ML estimates for possibly hypothetical materials (not calculations).

hafnium-silicon-boron amorphous alloy (75 at.% Hf, 13 at.% Si and 12 at.% B) / ML-r2SCAN meta-GGA (remark: a learned potential made the glass) / avg. bond length: 2.974 Å
CaZr3Si2O11 in Pnma / ML-r²SCANh, of the electrons alone, at long wavelengths / birefringence magnitude: 0.044
Ba8Zn3 in P-1 / ML-r2SCAN meta-GGA / mass density: 4.09 g cm⁻³
Pd2Cu in I4/mmm / ML-r2SCAN meta-GGA / ε2^inter(1.25 eV): 30.5
InAs3O9 in Cc / ML-r2SCAN meta-GGA / S-wave velocity VS: 2.51 km/s
In0.1875Al0.125Ga0.6875As/Zn0.6875Mg0.3125S0.625Te0.375 on GaAs(110) / ML-HSE06+SOC / estimated bandgap of In0.1875Al0.125Ga0.6875As: 1.26 eV
Cs2LaYSe4 in P2/m / ML-r²SCAN+rVV10 / estimated band gap including spin-orbit coupling: 2.13 eV
HfAu6Al2 in P-3m1 / ML-r2SCAN meta-GGA / electronic density of states at the Fermi level N(EF): 0.348 per eV per atom
Cs3Y(AsO4)2 in P-3m1 / ML-r2SCAN meta-GGA / energy of the next conduction band above the lowest one: 0.91 eV
antimony pentoxide (Sb2O5) in Cmmm / ML-r2SCAN meta-GGA / refractive index: 2.05
C13H16AgBrN2 in P-1 / ML-r²SCAN+SOC / spin-splitting coefficient αVB: 0.0000 eV Å
In4Si3Te12 in I-43d / ML-r2SCAN meta-GGA / highest figure of merit for piezoelectric energy harvesting: 0.04 GPa